# Estimates from a network trained on simulations for possibly hypothetical materials (not first-principles results)

Y3S4 (C2/m) / ML-r²SCAN+rVV10 / bulk over shear modulus: 1.7
C12H21N2LiSe (P-1) / ML-r²SCAN+rVV10 / bulk over shear modulus: 2.2
Tl2S5 (C2/m) / ML-r²SCAN+rVV10 / bulk over shear modulus: 2.5
Ca2Nb4Ge3SbRh5 (R-3m) / ML-r2SCAN / bulk over shear modulus: 2.3
Sc3Cu3Ni4Sn2Mo (Fm-3m) / ML-r2SCAN / bulk over shear modulus: 2.6
Sr4CuAg3 (Pmm2) / ML-r2SCAN / bulk over shear modulus: 2.0
ScAlV2O8 (P6_322) / ML-r²SCAN+U / bulk over shear modulus: 2.4
CsIO3 (P3) / ML-r2SCAN / bulk over shear modulus: 1.7
Sn4Ti7Ca6 (Im-3m) / ML-r2SCAN / bulk over shear modulus: 1.6
Mn2(PO4)(OH) (Pnnm) / ML-r²SCAN+U / bulk over shear modulus: 2.5
SrVTeO6 (P-31c) / ML-r2SCAN / bulk over shear modulus: 2.3
ScCu2B2 (Fddd) / ML-r2SCAN / bulk over shear modulus: 2.2
TiFe2Ga3 (Cmmm) / ML-r2SCAN / bulk over shear modulus: 1.8
Mg3Ir2PtZn3 (P-62m) / ML-r2SCAN / bulk over shear modulus: 2.5
Co4Ni7Cu (P-3m1) / ML-r2SCAN / bulk over shear modulus: 2.2
CaYNiB6Pt3 (P-3m1) / ML-r2SCAN / bulk over shear modulus: 2.2
Sc2Ga2Ge2C (Cm) / ML-r2SCAN / bulk over shear modulus: 1.6
Ba3Ag2Cu (Cmmm) / ML-r2SCAN / bulk over shear modulus: 2.1
In2CdGeTe4 (P2/m) / ML-r²SCAN+rVV10 / bulk over shear modulus: 2.4
La4Zn3Ru2Rh5 (F-43m) / ML-r2SCAN / bulk over shear modulus: 4.3
Pt2Cu (P-3m1) / ML-r2SCAN / bulk over shear modulus: 3.0
Ag5(AsO4)Mo (P4/nmm) / ML-r2SCAN / bulk over shear modulus: 4.6
La4O (Pm-3m) / ML-r²SCAN+rVV10 / bulk over shear modulus: 1.9
YLa4CuMg2 (P4/mmm) / ML-r2SCAN / bulk over shear modulus: 1.9